Read every value below as a machine-learned estimate of what the stated method would give, not as a calculation or measurement. Some random noise has been added.

Note on Ag(111) on B-terminated W$_{2}$B(001) with 1.2e15 atoms/cm² of oxygen between them (remark: this method has passed no lab check, and failed one on pairs that react): relaxed work of separation with ML-predicted r²SCAN+rVV10 is about 0.5 J/m^2.
For a layer of Rh(001) on a substrate of O-terminated PdCoO$_{2}$(0001) with a sheet density of 6.1e14 boron atoms per cm² sandwiched between them (remark: this method has passed no lab check, and failed one on pairs that react), the work of separation (relaxed, with the impurity staying on whichever surface gives the lower energy) expected from ML-predicted r²SCAN+rVV10 is about 3.1 J/m^2.
System: a single tellurium atom replacing Se adjacent to a single nitrogen atom replacing Se in monolayer MoSe$_{2}$; functional: ML-predicted DFT-HSE06; defect-pair binding energy (all species neutral, positive for attraction): 0.8 eV.
With ML-predicted DFT-HSE06, the E_b (neutral defects, positive means attraction) for fluorine at the oxygen position adjacent to hydrogen at the oxygen position (F_O–H_O) in HfSiO4 (I41/amd, no. 141) is about 2.8 eV.
Q: What is the ML-predicted DFT-r2SCAN segregation energy (negative when the best interface site is more stable than a site inside the semiconductor) for interstitial copper sitting between the C$_{49}$-TiSi$_{2}$ (C49) film and the SiGe(100) surface (remark: an idealized interface)? A: about -1.8 eV.
Within the ML-predicted r²SCAN+rVV10 approximation, the relaxed adhesion energy (work per area to split the interface, minimized over which surface keeps the impurity) for β-gallia-structured Ga$_{2}$O$_{3}$(010) covered first with 5.1e14 atoms/cm² of chlorine and then with Ni(001) (remark: this method failed a lab check: a work of adhesion's change between two substrates) takes the value about 0.2 J/m^2.
Going by ML-predicted DFT-r2SCAN, the relaxed work of separation for the Pt$_{3}$Sn(111)-on-Y$_{2}$Si$_{2}$O$_{7}$(110) interface carrying 6.3e14 atoms/cm² of carbon (remark: not checked against measurements) should be about 0.4 J/m^2.
For a system consisting of TiN(001) deposited over phosphorus at a dose of 9.0e14 cm^-2 on Hf-terminated SrHfO$_{3}$(101) (remark: not checked against measurements), the ML-predicted DFT-r2SCAN film-substrate work of separation (including relaxation, with the impurity remaining on the surface where it is more stable) is 0.5 J/m^2.
The table lists the ML-predicted r²SCAN+rVV10 relaxed work of separation (impurity left on the energetically preferred surface) for Pt(001) bonded to IrO$_{2}$(110) with 1 ML of hydrogen in between (remark: this method has passed no lab check, and failed one on pairs that react) as 1.1 J/m^2.
With ML-predicted DFT-HSE06, the interstitial-to-cluster binding energy for a cluster of two N substituted next to a vacancy in diamond-cubic Ge (Fd-3m) with one zirconium atom in an interstitial position attached (remark: all defects neutral) is about 5.0 eV.
The entry for Se on N's site next to interstitial Cr in BN (F-43m) records the ML-predicted DFT-HSE06 binding energy (positive if they attract) (between neutral defects) as 0.01 eV.
For substitutional gallium at the interface between NbPtSi (relaxed from COD 1522281) and Si(100) (remark: an idealized interface), ML-predicted DFT-r2SCAN gives the interface segregation energy (referenced to the dopant inside the semiconductor, negative if the best interface site attracts it) as -0.4 eV.
For F(i)–La(Zn) in cubic ZnS, the pairing energy (positive = bound) for neutral defects expected from ML-predicted DFT-HSE06 is 4.5 eV.
[ML-predicted DFT-r2SCAN] The segregation energy for an interface between Ga (α-gallium) and Si(111) containing substitutional selenium (remark: an idealized interface) is about -2.1 eV.
The predicted binding energy (positive if they attract) (between neutral defects) for B on Ga's site next to Sb on O's site in InGaZnO4 (P2/m, an ordered alloy), using ML-predicted DFT-HSE06, is 1.23 eV.
